At the ML-r2SCAN+rVV10 level, Ag₂AlInS₆Te₄W₃ (#14) shows a conduction-band effective mass of 0.71 m_0.
At the ML-r2SCAN level, NRu₄Sn (#164) shows a shear modulus of 120 GPa.
At the ML-RPBE level, a (111) slab of CaPd₆Cu intermetallic (#225) shows an Ead of H using RPBE of -0.56 eV.
According to ML-r2SCAN, AsO₄Sm (#215) has a shear modulus of 52 GPa.
At the ML-r2SCAN level, a (100) slab of AgFeV₂O₇ (silver iron vanadium oxide) (#2) shows a surface energy γ of 0.49 J m⁻².
At the ML-r2SCAN+rVV10 level, ordered Sr₀.₈Ca₀.₂Te (#139) shows a shear modulus of 23.8 GPa.
According to ML-r2SCAN+rVV10, Li (110) on a V₂C (111) substrate (remark: this method failed a lab check) has a separation work of 2.13 J m⁻².
At the ML-r2SCAN+rVV10 level, the Td-WTe₂/ML SnO junction shows a work of separation without relaxation of 0.20 J m⁻².
According to ML-r2SCAN+rVV10, NaBiTiO4 (Pbcm) has an estimated E_gap of 2.80 eV.
According to ML-r2SCAN with HSE06 band edges, Zr_{La} in La₂O₇Si₂ (#2) (defect formation energy minimized over growth conditions) (remark: further charges may be stable) has a defect formation enthalpy with the Fermi energy at midgap of 0.64 eV.
According to ML-r2SCAN+rVV10, glassy Si₀.₇Bi₀.₂₄B₀.₀₆O₁.₇₁N₀.₀₉ (remark: a learned potential made the glass) has a modulus of elasticity of 58 GPa.
At the ML-HSE06+SOC level, the In₀.₁₈₇₅Al₀.₁₂₅Ga₀.₆₈₇₅As/In₀.₂₅Al₀.₁₂₅Ga₀.₆₂₅As interface on GaSb(001) (remark: this method failed a lab check) shows a conduction band offset ΔEc (positive if lower in In₀.₁₈₇₅Al₀.₁₂₅Ga₀.₆₈₇₅As) of 0.01 eV.
At the ML-r2SCAN level, Sc₉AgOs₆Au intermetallic (#25) shows an intrinsic resistivity at 300 K of 12.9 μΩ-cm.
According to ML-r2SCAN+rVV10, C14H12ScN2O6 (C2/c) has a conduction-band effective mass of 9.2 m_0.
According to ML-PBEsol+SOC, CaPtAuAl2 (P3) has an intrinsic resistivity at 300 K of 23.7 μΩ-cm.
According to ML-r2SCAN with HSE06 band edges, Scᵢ in InSc₇O₁₂ (indium scandium oxide) (#2) (defect formation energy minimized over growth conditions) (remark: further charges may be stable) has a defect formation enthalpy with the Fermi energy at midgap of 3.28 eV.
According to ML-r2SCAN, CsNa3P4Se12·4H2O (Imm2) has a shear modulus of 6.1 GPa.
At the ML-r2SCAN with HSE06 band edges level, Fe_{Ge} in triclinic CaGe₂O₅ (remark: further charges may be stable) shows a (1+/0) CTL above the VBM of 1.23 eV.
At the ML-r2SCAN+rVV10 level, amorphous Ge47Ga48Te5 (remark: a learned potential made the glass) shows a mass density of 5.44 g cm⁻³.
At the ML-r2SCAN with HSE06 band edges level, Hf2Au on H-terminated diamond(001) (remark: this method failed a lab check) shows a ΦBn of 4.82 eV.
At the ML-PBEsol level, the (001) surface of TaTiSi (I4/mmm) shows a surface energy γ of 2.43 J m⁻².
At the ML-HSE06+SOC level, InP0.5625Sb0.4375/In0.1875Al0.75Ga0.0625As0.125Sb0.875 on AlSb(001) (remark: this method failed a lab check) shows a valence band offset ΔEv (positive if lower in In₀.₁₈₇₅Al₀.₇₅Ga₀.₀₆₂₅As₀.₁₂₅Sb₀.₈₇₅) of -0.04 eV.
At the ML-r2SCAN level, IKMoO₆ (#14) shows an electronic dielectric constant of 3.74.
At the ML-HSE06+SOC level, the AlSb₀.₈₁₂₅As₀.₁₈₇₅/In₀.₅₆₂₅Al₀.₃₁₂₅Ga₀.₁₂₅As interface on In₀.₃₇₅Ga₀.₆₂₅As(001) (remark: this method failed a lab check) shows a conduction band offset ΔEc (positive if lower in AlAs₀.₁₈₇₅Sb₀.₈₁₂₅) of -0.49 eV.
At the ML-r2SCAN+rVV10 with HSE06 band edges level, Rb₃AuO (100) [Pm-3m] on top of SrSnO₃ (010) [Pnma], lattice match 2 shows a valence band offset ΔEv (positive if lower in SrSnO₃) of 1.77 eV.
At the ML-HSE06 level, Co6SnHgTeP3O21 (P-1) shows an electronic dielectric constant of 3.42.
According to ML-r2SCAN with HSE06 band edges, Rh_{Zn} in Ga₃N₃OZn (#1) (remark: further charges may be stable) has a (1+/0) CTL above the VBM of 1.47 eV.
According to ML-r2SCAN, a (10-12) slab of BiRhWO₆ (bismuth rhodium tungsten oxide) (#163) has a surface energy γ of 0.79 J m⁻².
At the ML-r2SCAN, quasi-harmonic to first order level, YHf₄₄B₉₀ (yttrium hafnium boride) (#65) shows a direction-averaged linear expansion coefficient αL(300 K) computed with the r2SCAN functional of 5.3 ×10⁻⁶ K⁻¹.
At the ML-r2SCAN level, glassy Zn₄₅Te₃₁Se₂₄ (remark: a learned potential made the glass) shows a static dielectric constant ε0 of 15.2.
According to ML-r2SCAN+U, Bi₂CuO₆Sr₂ (Bi2201) (#66) has an estimated E_gap of 0.87 eV.
According to ML-r2SCAN, MoNi on amorphous SiO2 (remark: a learned potential made the glass) has an ideal work of separation with unrelaxed surfaces of 1.00 J m⁻².